Estimated by a model fitted to DFT

## zinc-blende CdTe, interstitial Cu in the 0 charge state
ML-HSE06 results
migration barrier: 0.35 eV

## wurtzite GaN (P63mc), Co_i defect in the first coordination shell of one Ga atom in an interstitial position
ML-predicted HSE06 results
binding energy (attraction positive) for Co_i(+1) + Ga_i(+3) → Co_i–Ga_i(+4): -1.08 eV

## beta-Si3N4, titanium substituting for silicon paired with a Zr_Si substitution
estimated HSE06 results
remark: shallow levels aren't counted
transition level below conduction band (-1/-2): 1.08 eV

## α-quartz SiO2, Na atom at an interstitial site beside a K atom at an interstitial site
ML-predicted HSE06 results
defect-pair binding energy for K_i(-1) + Na_i(+1) → K_i–Na_i(0): 1.94 eV

## monoclinic ZrO2, Ca at a Zr site paired with a C_i interstitial
surrogate HSE06 results
remark: shallow levels aren't counted
E_C − ε(+2/-1): 1.93 eV

## monoclinic HfO2, Hf on the O sublattice paired with Li at an interstitial site at nearest-neighbour distance
ML-HSE06 results
remark: shallow levels aren't counted
0/-1 level relative to the VBM: 4.86 eV

## wurtzite AlN (P63mc), Mo on the Al sublattice with the N interstitial as its nearest neighbour
ML-estimated HSE06 results
binding energy associated with Mo_Al(0) + N_i(-1) → Mo_Al–N_i(-1): 1.6 eV

## alpha-Al2O3, nearest-neighbor pair of a K atom at an interstitial site and a W atom occupying an Al site
ML-HSE06 results
binding energy (Fermi level at the valence band's top): -1.01 eV

## 4H-SiC (P63mc), substitutional iron on the carbon sublattice paired with silicon replacing a carbon atom
estimated HSE06 results
remark: shallow levels aren't counted
transition level below conduction band (+1/0): 1.69 eV

## bulk 2H-MoS2, complex of substitutional Cu on the Mo sublattice and Ti on the Mo site
ML-estimated HSE06 results
binding energy for all-neutral constituents: 0.43 eV

## c-BN, Co_i interstitial next to a Na_i interstitial
ML-estimated HSE06 results
energy gain upon Co_i(+1) + Na_i(+1) → Co_i–Na_i(+2): -0.49 eV

## bixbyite In2O3, 1NN complex of substitutional Lu on the In site with one Al atom in place of a host In atom
ML-predicted HSE06 results
equilibrium binding energy at the conduction band's bottom: 0.02 eV

## anatase TiO2, Zn occupying one Ti site next to Fe at an interstitial site
estimated HSE06 results
binding energy of the pair in charge state -1: 0.52 eV

## Hf0.5Zr0.5O2 in hafnia's polar orthorhombic form, with Hf and Zr in alternate (001) planes, nearest-neighbor pair of a Mn_i interstitial and Ge in place of one Hf atom
ML-estimated HSE06 results
remark: shallow levels aren't counted
ε(+5/+4) − E_V: 1.08 eV

## Si2N2O (Cmc21), first-neighbour pair formed by Y on the Si sublattice and one Al atom in place of a host Si atom
ML-estimated HSE06 results
remark: shallow levels aren't counted
ε(0/-1) referenced to the valence band edge: 1.2 eV

## diamond-cubic Ge (Fd-3m), first-neighbour pair formed by the S-on-Ge substitution and the Li interstitial
surrogate HSE06 results
binding energy (positive if they attract) (Fermi level at the valence band's top): -0.13 eV

## C (Fd-3m), Se replacing a C atom beside Sb on the C site
estimated HSE06 results
reaction energy gain for Sb_C(+1) + Se_C(0) → Sb_C–Se_C(+1): -0.67 eV

## diamond cubic Si (Fd-3m), vanadium (V, which isn't a vacancy) on Si's site next to a vacancy of Si
ML-predicted hybrid DFT (HSE06) results
binding energy (positive if they attract) (vanadium_Si(+1) + v_Si(0) → vanadium_Si–v_Si(+1)): 1.41 eV

## β-Ga2O3 (C2/m), Ge on Ga's site next to Nb on Ga's site
ML-HSE06 results
fixed-charge binding energy (q = +2): -0.31 eV

## CuAu-I ordered InGaAs2 (P-4m2), tin at an indium site next to an extra, interstitial arsenic atom, an ordered alloy
surrogate HSE06 results
binding energy evaluated at mid-gap: -0.25 eV

## zinc-blende SiGe, W-on-Ge substitution and an interstitial O atom on neighbouring sites, an ordered alloy
ML-HSE06 results
remark: shallow levels aren't counted
ε(+1/0) above the valence band maximum: 0.68 eV

## BAs, Ti(B) diffusing via V(B) [-1], zinc-blende
ML-predicted HSE06 results
rate-limiting migration barrier: 3.72 eV

## ZnTe (F-43m), Ti_Zn-V_Zn pair
ML-HSE06 results
binding energy of the complex formed via Ti_Zn(+1) + v_Zn(-2) → Ti_Zn–v_Zn(-1): 0.73 eV

## hexagonal La2O3, Be on the La site next to Si substituting for O
estimated HSE06 results
remark: shallow levels aren't counted
-2/-3 level, VBM-referenced: 3.96 eV

## zinc-blende GaSb, interstitial Ar atoms with charge 0
ML-estimated r2SCAN results
long-range migration barrier: 0.98 eV

## crystalline InGaZnO4, with Ga and Zn ordered in rows, Lu substituting for Ga and substitutional Lu on the In site side by side
surrogate HSE06 results
binding energy (positive if they attract) (Lu_Ga(+1) + Lu_In(0) → Lu_Ga–Lu_In(+1)): 0.14 eV

## MgO, P_O-V_O pair in charge state -1, rock-salt
ML-predicted HSE06 results
migration barrier: 4.82 eV

## zinc-blende InP, Sn_In-Li_i pair
ML-HSE06 results
complex binding energy with E_F at the conduction band's bottom: -0.3 eV

## ZrSiO4, +1 state of interstitial Re atoms, zircon-type
ML-estimated r2SCAN results
kinetic barrier to long-range diffusion: 1.36 eV

## zinc-blende GaAs, first-neighbour pair formed by Se occupying one As site and Si occupying one Ga site
ML-estimated HSE06 results
neutral-state association energy: -0.1 eV

## rutile GeO2 (P42/mnm), interstitial Ni next to interstitial vanadium (V, which isn't a vacancy)
ML-predicted HSE06 results
binding energy of the complex for Fermi level at the valence band maximum (energy cost of separating the pair): -1.6 eV

## fluorite-type CoSi2, substitutional Ta on the Si sublattice diffusing with a Si vacancy
surrogate r2SCAN results
long-range migration barrier: 2.06 eV